compound; method; ρ [g/cm^3]
non-crystalline Y₂O₃–Al₂O₃–SiO₂–Ta₂O₅ (45.5 mol% Y₂O₃, 27.3 mol% Al₂O₃, 18.2 mol% SiO₂, 9.1 mol% Ta₂O₅); an ML model of a learned potential; 4.76
non-crystalline Ge₁₆Sb₉Se₆₈S₇ (at.%); an ML model of a learned potential; 4.16